Estimated by a model fitted to DFT

According to surrogate r2SCAN+rVV10, a Pd2Si(0001) (P-62m)/Ti2GaN(0001) (P63/mmc) junction has a work of separation of 4.58 J/m².

At the surrogate r2SCAN+rVV10 level, a CuAl(11-2) (C2/m)/BaNb4O6(100) (P4/mmm) junction shows a work of separation of 2.23 J/m².

According to surrogate r2SCAN+rVV10, a Ti2N(110) (P42/mnm)/CaCrO4(100) (I41/amd) junction (remark: this method failed a lab check: work of separation) has a work of separation of 4.32 J/m².

At the surrogate r2SCAN+rVV10 level, the La(001)/W-ended WC(0001) (tungsten carbide structure) interface (remark: this method has passed no lab check, and failed one on pairs that react) shows a work of separation of 2.72 J/m².

At the surrogate r2SCAN+rVV10 level, a SrMg2As2(0001) (P-3m1)/GaN(100) (F-43m) junction shows a work of separation of 2.78 J/m².

According to surrogate r2SCAN+rVV10, a Ta2AlC(0001) (P63/mmc)/YSi2(11-20) (P6/mmm) junction has a work of separation of 3.49 J/m².

According to surrogate r2SCAN+rVV10, a TiSe(10-10) (P63/mmc)/MgAl2C2(10-11) (P-3m1) junction (remark: this method failed a lab check: work of separation) has a work of separation of 1 J/m².

At the surrogate r2SCAN+rVV10 level, a Pd7Se4(010) (P21212)/SiO2(110) (I-42d) junction (remark: this method failed a lab check: work of separation) shows a work of separation of 1.16 J/m².

According to surrogate r2SCAN+rVV10, a Pt6Si5(001) (P21/m)/Mg(10-10) (P63/mmc) junction has a work of separation of 2.66 J/m².

According to surrogate r2SCAN+rVV10, a Fe4N(110) (Pm-3m)/NiSi2(111) (Fm-3m) junction has a work of separation of 3.43 J/m².

At the surrogate r2SCAN+rVV10 level, Pm-3m CsPbCl3(100) on Fm-3m Na2S(111) shows a work of separation of 0.46 J/m².

At the surrogate r2SCAN+rVV10 level, a Ru(10-10) (P63/mmc)/HfO2(11-1) (P21/c) junction (remark: this method failed a lab check: work of separation) shows a work of separation of 1.68 J/m².

At the surrogate r2SCAN+rVV10 level, a RhTe(10-10) (P63/mmc)/Si3N4(10-10) (P63/m) junction (remark: this method failed a lab check: work of separation) shows a work of separation of 1.12 J/m².

At the surrogate r2SCAN+rVV10 level, a Th(111) (Fm-3m)/Pd(111) (Fm-3m) junction shows a work of separation of 4.75 J/m².

At the surrogate r2SCAN+rVV10 level, a NbTe4(110) (P4/mcc)/Gd2BiO2(101) (I4/mmm) junction shows a work of separation of 0.72 J/m².

At the surrogate r2SCAN+rVV10 level, a Cu2SnTe3(010) (Imm2)/Ta2B(211) (I4/mcm) junction shows a work of separation of 2.3 J/m².

According to surrogate r2SCAN+rVV10, the Pt(111)/ScB2(10−11) (aluminium diboride structure) interface (remark: this method has passed no lab check, and failed one on pairs that react) has a work of separation of 4.19 J/m².

According to surrogate r2SCAN+rVV10, a Mg(10-10) (P63/mmc)/ZrN(100) (Fm-3m) junction has a work of separation of 1.39 J/m².

At the surrogate r2SCAN+rVV10 level, a Re(10-10) (P63/mmc)/Ta2Te3(20-1) (C2/m) junction shows a work of separation of 1.41 J/m².

At the surrogate r2SCAN+rVV10 level, a PtSn(10-11) (P63/mmc)/NbGa3(101) (I4/mmm) junction shows a work of separation of 2.68 J/m².

At the surrogate r2SCAN+rVV10 level, Pmmn TaNi3(010) on Cmcm Zr3AlN(010) shows a work of separation of 5.15 J/m².

According to surrogate r2SCAN+rVV10, the Sr(111)/CaCO3(10−14) (calcite structure) interface (remark: this method failed a lab check: a work of adhesion's change between two substrates) has a work of separation of 0.61 J/m².

According to surrogate r2SCAN+rVV10, the V(110)/TaB(101) (CrB structure) interface (remark: this method has passed no lab check, and failed one on pairs that react) has a work of separation of 4.74 J/m².

According to surrogate r2SCAN+rVV10, a LaCu2(10-10) (P6/mmm)/YAg(111) (Pm-3m) junction has a work of separation of 2.86 J/m².

At the surrogate r2SCAN+rVV10 level, a Ni2B(101) (I4/mcm)/Hf5Ge3(0001) (P63/mcm) junction shows a work of separation of 4.14 J/m².

At the surrogate r2SCAN+rVV10 level, a Ta(100) (Im-3m)/BaSnF6(10-10) (R-3) junction (remark: this method failed a lab check: work of separation) shows a work of separation of 2.25 J/m².

At the surrogate r2SCAN+rVV10 level, a Pt(111) (Fm-3m)/CsPbF3(100) (Pm-3m) junction (remark: this method failed a lab check: work of separation) shows a work of separation of 0.74 J/m².

According to surrogate r2SCAN+rVV10, a Tl(10-10) (P63/mmc)/LaAlO3(01-12) (R-3c) junction (remark: this method failed a lab check: work of separation) has a work of separation of 0.92 J/m².

At the surrogate r2SCAN+rVV10 level, a BeS(110) (F-43m)/Ba2SnO4(001) (I4/mmm) junction shows a work of separation of 0.45 J/m².

According to surrogate r2SCAN+rVV10, a MnIr(112) (P4/mmm)/Pt(100) (Fm-3m) junction has a work of separation of 4.77 J/m².

At the surrogate r2SCAN+rVV10 level, an AlP(111)A (F-43m)/ZnS(111)B (F-43m) junction shows a work of separation of 2.36 J/m².

According to surrogate r2SCAN+rVV10, a Hf2Si(211) (I4/mcm)/Bi2S3(100) (Pnma) junction (remark: this method failed a lab check: work of separation) has a work of separation of 2.3 J/m².